# Learned estimates of DFT results for materials that may not exist

When orthorhombic FeAl3Si2(001) on top of orthorhombic RuAs2(001) is calculated with ML-r2SCAN+rVV10 (remark: this method failed a lab check), the ideal work of separation (W_sep) is 3.2 J/m^2.
We ran ML-r2SCAN+rVV10 on tetragonal ZrO2(001) on top of rhombohedral RbLaO2(10-14), lattice match 2 (remark: this method failed a lab check) and found that its ideal work of separation (W_sep) is 0.9 J/m^2.
When orthorhombic Pb3O4(100) on top of tetragonal IrO2(101), lattice match 4 is calculated with ML-r2SCAN+rVV10 (remark: this method failed a lab check), the ideal work of separation (W_sep) is 1.6 J/m^2.
When cubic GaP(110) on top of cubic Rb2PtCl6(111) is calculated with ML-r2SCAN+rVV10 (remark: this method failed a lab check), the ideal work of separation (W_sep) is 0.3 J/m^2.